Properties predicted by machine learning for possibly hypothetical materials (not calculations):

OsBr2F2 (Cmmm) was studied in ML-r²SCAN+rVV10 shifted to the HSE06 gap, where its refractive index at 589 nm (along c) equals 2.48. BaSr2BiAs (P4mm) was studied in ML-r²SCAN+rVV10 shifted to the HSE06 gap, where its refractive index at 589 nm (along c) equals 3.56. ordered Cd0.75Mg0.25Br2 (R-3m) was studied in ML-r²SCAN+rVV10 shifted to the HSE06 gap, where its refractive index at 589 nm (along c) equals 1.98. InPO4 (Pnma) was studied in ML-r²SCAN+U shifted to the HSE06 gap, where its refractive index at 589 nm (along c) equals 1.75. Na6CoBr6Cl2 (R-3m) was studied in ML-r²SCAN+U+rVV10 shifted to the HSE06 gap, where its refractive index at 589 nm (along c) equals 1.73. Within ML-r²SCAN+rVV10 shifted to the HSE06 gap, (TeH4)4Rh(TeO3)Cl6 (R32) is found to have a refractive index at 589 nm (along c) of 2.11. Sr2CdP2 (Cmc21) was studied in ML-r²SCAN shifted to the HSE06 gap, where its refractive index at 589 nm (along c) equals 3.30. Within ML-r²SCAN+rVV10 shifted to the HSE06 gap, AgScZrSe4 (Imma) is found to have a refractive index at 589 nm (along c) of 3.54. Within ML-r²SCAN shifted to the HSE06 gap, MoCo2Si6 (C222) is found to have a refractive index at 589 nm (along c) of 5.56. Within ML-r²SCAN shifted to the HSE06 gap, CaScON (C2/m) is found to have a refractive index at 589 nm (along c) of 2.40. Within ML-r²SCAN+rVV10 shifted to the HSE06 gap, K2TlCaBr5 (P4/mmm) is found to have a refractive index at 589 nm (along c) of 1.84. Within ML-r²SCAN+rVV10 shifted to the HSE06 gap, CsMgInCl6 (P312) is found to have a refractive index at 589 nm (along c) of 1.66. Li2CaMgI6 (R-3c) was studied in ML-r²SCAN shifted to the HSE06 gap, where its refractive index at 589 nm (along c) equals 2.03. Within ML-r²SCAN shifted to the HSE06 gap, LiTlHPO3 (C2) is found to have a refractive index at 589 nm (along c) of 1.87. RbYK2Cl6 (R3) was studied in ML-r²SCAN+rVV10 shifted to the HSE06 gap, where its refractive index at 589 nm (along c) equals 1.59. Within ML-r²SCAN shifted to the HSE06 gap, Au3Co(CN)6 (P-31m) is found to have a refractive index at 589 nm (along c) of 2.12. HfMgTiZnN4 (Cmm2) was studied in ML-r²SCAN shifted to the HSE06 gap, where its refractive index at 589 nm (along c) equals 2.66. Cs2NaScBi2 (Ibam) was studied in ML-r²SCAN shifted to the HSE06 gap with spin–orbit coupling, where its refractive index at 589 nm (along c) equals 3.51. Within ML-r²SCAN+U shifted to the HSE06 gap, Fe3HfSn2(PO4)6 (P-1) is found to have a refractive index at 589 nm (along c) of 1.86. Within ML-r²SCAN shifted to the HSE06 gap, Sr24Hf5VO36 (P-1) is found to have a refractive index at 589 nm (along c) of 1.88. Within ML-r²SCAN+rVV10 shifted to the HSE06 gap, K4CeSc3S8 (R-3m) is found to have a refractive index at 589 nm (along c) of 2.10. PtW2O6 (Pmna) was studied in ML-r²SCAN shifted to the HSE06 gap, where its refractive index at 589 nm (along c) equals 3.17. Within ML-r²SCAN+rVV10 shifted to the HSE06 gap, C5H6OS (P212121) is found to have a refractive index at 589 nm (along c) of 1.82. Within ML-r²SCAN shifted to the HSE06 gap with spin–orbit coupling, LaGd3O4Br4 (Amm2) is found to have a refractive index at 589 nm (along c) of 2.00.